# Estimates from a network trained on simulations (not calculations)

[ML-r²SCAN+rVV10] rhombohedral Sr2ThSi2O8 [#166]: m_h = 2.87 mₑ
[ML-r2SCAN] monoclinic Cs2IrO2(NH2)2 [#14]: m_h = 9.1 mₑ
[ML-HSE06 with spin-orbit coupling where it matters, averaged at 300 K, over all directions] MgZn3TeSe3 [Pmn21], carriers: holes: average effective mass of holes with the HSE06 hybrid functional = 0.71 mₑ
[ML-r²SCAN+rVV10] triclinic C7H5SeO4 [#2]: m_h = 4.4 mₑ
[ML-r²SCAN+rVV10] tetragonal C20H24Cl2N8Ru [#79]: m_h = 23.9 mₑ
[ML-r2SCAN] trigonal Rb4V2O7 [#164]: m_h = 5.9 mₑ
[ML-r2SCAN] MgZrN2 [I41/amd]: m_h = 0.63 mₑ
[ML-r²SCAN+U] orthorhombic La3MoO7 [#19]: m_h = 8.9 mₑ
[ML-r²SCAN+rVV10] N6H2BrF3 [Pc]: m_h = 6.9 mₑ
[ML-r2SCAN] triclinic H12C15S6N2O9F4 [#2]: m_h = 10.0 mₑ
[ML-r²SCAN+rVV10] tetragonal Mg2Cd2ZnTe5 [#119]: m_h = 0.75 mₑ
[ML-r2SCAN] trigonal AlSnSb2PO11 [#163]: m_h = 4.2 mₑ
[ML-r²SCAN+rVV10] tetragonal RbTl2ZnCl5 [#140]: m_h = 1.17 mₑ
[ML-r2SCAN] Cs2Mg2O3 [P21/c]: m_h = 5.4 mₑ
[ML-HSE06 with spin-orbit coupling where it matters, averaged at 300 K, over all directions] rhombohedral BaCeSb2 [#166]: average effective mass of holes with the HSE06 hybrid functional = 0.86 mₑ
[ML-r2SCAN] orthorhombic CsTlTeO3 [#63]: m_h = 1.62 mₑ